# Neural-network predictions (not simulated directly)

ML-DFT (r2SCAN) predicts that a Zr$_{3}$Pt/amorphous HfO$_{2}$ gate stack (remark: a learned potential made the glass; this method failed a lab check) has an effective work function of 3.49 eV.

ML-DFT (r2SCAN) predicts that Y3Ir on amorphous ZrO2 (remark: a learned potential made the glass; this method failed a lab check) has an effective work function of 3.56 eV.

ML-DFT (r2SCAN) predicts that a crystalline Y$_{3}$W/amorphous HfO$_{2}$ gate stack (remark: a learned potential made the glass; this method failed a lab check) has an effective work function of 3.35 eV.

ML-DFT (r2SCAN) predicts that a crystalline NbW/amorphous SiO$_{2}$ gate stack (remark: a learned potential made the glass; this method failed a lab check) has an effective work function of 4.09 eV.

ML-DFT (r2SCAN) gives Mo3Ni on amorphous HfO2 (remark: a learned potential made the glass; this method failed a lab check) an effective work function of 3.95 eV.

ML-DFT (r2SCAN) predicts that a Nb$_{3}$Mo/amorphous SiO$_{2}$ gate stack (remark: a learned potential made the glass; this method failed a lab check) has an effective work function of 3.95 eV.

ML-DFT (r2SCAN) predicts that a crystalline Mo$_{3}$Ru/amorphous ZrO$_{2}$ gate stack, with 2 interfacial O atoms per nm² (remark: a learned potential made the glass; this method failed a lab check) has an effective work function of 4.20 eV.

ML-DFT (r2SCAN) predicts that a Zn$_{3}$Ca/amorphous SiO$_{2}$ gate stack (remark: a learned potential made the glass; this method failed a lab check) has an effective work function of 3.14 eV.